Machine-learning estimates, not calculations

| Formula | Theory | Remark | Work of separation [J/m²] |
|---|---|---|---|
| Pa (110) grown on TaN (10-10) [P-6m2] | ML-estimated r2SCAN+rVV10 | - | 4.07 |
| Imm2 Cu2SnTe3(010) on P63/mmc GaS(0001) | ML-estimated r2SCAN+rVV10 | this method failed a lab check: work of separation | 0.19 |
| I4/mcm Hf2Si(101) on Amm2 La4O4Se3(100) | ML-estimated r2SCAN+rVV10 | this method failed a lab check: work of separation | 1.84 |
| Sm2O2S (0001) grown on GaP (111)B | ML-estimated r2SCAN+rVV10 | - | 0.89 |
| Hf2Ge (112) grown on InTaO4 (010) | ML-estimated r2SCAN+rVV10 | this method failed a lab check: work of separation | 2.8 |
| Mg (10-11) grown on Ti3AlN (110) | ML-estimated r2SCAN+rVV10 | - | 2.43 |
| P63/mmc Tc(10-10) on Fd-3m ZrMo2(110) | ML-estimated r2SCAN+rVV10 | - | 4.95 |
| I4/mmm HfH2(112) on F-43m BP(100) | ML-estimated r2SCAN+rVV10 | this method failed a lab check: work of separation | 3 |